Output of a DFT surrogate for known or invented materials (not first-principles results)

We ran ML-r2SCAN on a (301) slab of Ca4Au5 (I4/mmm) and found that its r2SCAN Ead(OH) is -1.82 eV.
We ran an ML model of the study of adsorption in HSE06+D4 (starting from r2SCAN's structures) on a (20-1) slab of FeIr2Te6 (C2/m) and found that its E_ads of OH (HSE06+D4) is 0.50 eV.
When a (10-10) slab of MoPdP (P-62m) is calculated with ML-r2SCAN, the adsorption energy E_ads of O at the r2SCAN level is -1.36 eV.
When the (0001) surface of Ni2Cu3Ga (P-3m1) is calculated with ML-RPBE, the adsorption energy of atomic hydrogen at the GGA-RPBE level is -0.22 eV.
When a (10-14) slab of Nb2Te3 (R-3c) is calculated with ML-r2SCAN, the adsorption energy E_ads of F at the r2SCAN level is -0.93 eV.
When a (111) slab of ScIn3 (Pm-3m) is calculated with ML-r2SCAN, the adsorption energy E_ads of H at the r2SCAN level is 0.01 eV.
When the (110) surface of MnFeN2 (I-42d) is calculated with ML-BEEF-vdW, on RPBE's structures, the E_ads of OH (BEEF-vdW) is -0.22 eV.
When a (001) slab of BaAl2O4 (P21) is calculated with ML-RPBE, the adsorption energy of atomic oxygen at the GGA-RPBE level is 1.34 eV.
We ran ML-RPBE on a (111) slab of NaGa4Ag2PS10 (Cmm2) and found that its RPBE-calculated adsorption energy E_ads for OH is 0.33 eV.
We ran ML-RPBE on the (100) surface of Zn2MnSn2O8 (C2/m) and found that its RPBE-calculated adsorption energy E_ads for CO is -0.12 eV.
When a (103) slab of Sr6MgNi2W3O18 (I4/mmm) is calculated with ML-RPBE, the adsorption energy of atomic carbon at the GGA-RPBE level is 3.96 eV.
We ran ML-r2SCAN on a (10-10) slab of AlTi3N2 MAX phase and found that its r2SCAN Ead(OH) is -1.88 eV.
When a (01-12) slab of Sm7MgCu8Sb16 (R-3m) is calculated with ML-RPBE, the adsorption energy of atomic chlorine at the GGA-RPBE level is -1.57 eV.
When the (110) surface of In3TeS2 (Fm-3m) is calculated with an ML model of the study of adsorption in HSE06+D4 (starting from r2SCAN's structures), the N* adsorption energy ΔE_ads (hybrid DFT, HSE06+D4) is 1.64 eV.
We ran ML-RPBE on the (131) surface of Zr6N5 (C2/m) and found that its adsorption energy of atomic sulfur at the GGA-RPBE level is -2.95 eV.
When the (10-10) surface of Na2AgGaBi2 (P3m1) is calculated with ML-RPBE, the RPBE-calculated adsorption energy E_ads for CO is -0.17 eV.
We ran ML-BEEF-vdW, on RPBE's structures on a (01-14) slab of Y6InTe5 (P-3m1) and found that its adsorption energy ΔE_O calculated with the BEEF-vdW functional is -1.71 eV.
We ran ML-RPBE on a (-111) slab of UZn3Ag18Sn3Au4 (P-1) and found that its adsorption energy of atomic carbon at the GGA-RPBE level is 3.45 eV.
When a (331) slab of Mg6Bi2N (Fm-3m) is calculated with ML-BEEF-vdW, on RPBE's structures, the E_ads of CO (BEEF-vdW) is -0.74 eV.
We ran an ML model of the study of adsorption in HSE06+D4 (starting from r2SCAN's structures) on a (10-14) slab of TlBi(BO3)2 (R-3) and found that its E_ads of H2O (HSE06+D4) is -0.83 eV.
When a (0001) slab of YAgAl2 (R-3m) is calculated with ML-RPBE, the RPBE-calculated adsorption energy E_ads for CO is -1.10 eV.
We ran ML-r2SCAN on a (10-11) slab of Y2AlCo (P63/mmc) and found that its adsorption energy E_ads of F at the r2SCAN level is -3.09 eV.
When a (102) slab of Lu2Mg4Be3TeO9 (P-42c) is calculated with an ML model of the study of adsorption in HSE06+D4 (starting from r2SCAN's structures), the E_ads of H2O (HSE06+D4) is -1.37 eV.
When a (102) slab of In3TlP4 (I-42m) is calculated with ML-r2SCAN, the r2SCAN Ead(H2O) is -0.69 eV.